Approximate values: calculated results with some random noise added.

The relative energy when substituting for Ge in the bulk-like region of Ge (main interface site = 0) for Cl_i at the Ge/Si(111) heterointerface (at a coverage of 1.95 × 10¹⁴ atoms cm⁻²) (remark: another sort of site lies lower), according to approximate r²SCAN, is about -0.3 eV.
The predicted energy at the Ga site in bulk In₀.₂₅Ga₀.₇₅As relative to the main interface site for interfacial Cd occupying Ga or In lattice sites in the In₀.₂₅Ga₀.₇₅As/GaAs(001) heterostructure (at a coverage of 1.56 × 10¹⁴ atoms cm⁻²), using approximate HSE06, is -0.03 eV.
Note that the approximate r²SCAN energy at the Ga site in bulk GaN relative to the main interface site for interfacial Fe occupying Ga or In lattice sites in the In₀.₂₅Ga₀.₇₅N/GaN(0001) heterostructure (at a coverage of 2.85 × 10¹⁴ atoms cm⁻²) (remark: a nearly equal site gives another shift) is 0.03 eV.
For P substituting for Ge or Si at the interface between Si₀.₅Ge₀.₅ and the Ge(001) substrate (at a coverage of 1.55 × 10¹⁴ atoms cm⁻²) (remark: the alloy is an ordered stand-in), the energy for Ge-site substitution in the second Si₀.₅Ge₀.₅ atomic layer with respect to the main interfacial site expected from approximate HSE06 is -0.02 eV.
With approximate HSE06, the relative energy of an interstitial in the bulk of In₀.₂₅Ga₀.₇₅As (main interface site as zero) for F as an interstitial at the interface of In0.25Ga0.75As on GaAs(001) (1.56×10¹⁴ per cm²) is about 0.02 eV.
Using approximate r²SCAN, we find that the energy of the impurity replacing As in the third atomic layer of GaAs with respect to the main interface site for Bi in place of As at the interface of Al0.5Ga0.5As on GaAs(001) (1.56×10¹⁴ per cm²) is -0.02 eV.
The ΔE (interstitial in Ge bulk minus main interface site) that approximate HSE06 assigns to the bromine interstitial defect at the interface formed by GaAs on the (110) face of germanium (at a coverage of 1.46 × 10¹⁴ atoms cm⁻²) (remark: another sort of site lies lower) is 0.3 eV.
Note that the approximate r²SCAN energy of the substitutional solute in the first atomic layer on the Ge side, relative to the primary interface site for GaAs on Ge(110) with In incorporated on Ge sites at the interface (at a coverage of 1.46 × 10¹⁴ atoms cm⁻²) is about 0.00 eV.
